Estimates, from a fitted model

# ML-estimated refractive index; ML-estimated band-gap energy [eV]; ML-estimated Young's modulus [GPa]; ML-estimated average volume per atom [Å³]
Cs2CuS2Cl12O14, 1.72 2.26 15 21
ScAg3S3, 2.93 1.48 52 19.6
BaAl2C2O8, 1.55 6.60 73 14.0
GdTlTe2, 3.36 1.02 47 34
SrH2N2O, 1.70 3.54 51 11.5
Zn3PbS3O13, 1.75 4.89 80 12.3
Cs6Sn3SbBr18Cl3, 1.94 2.44 16 36
LiTi2BiO6 [R3c], 2.43 3.36 150 11.4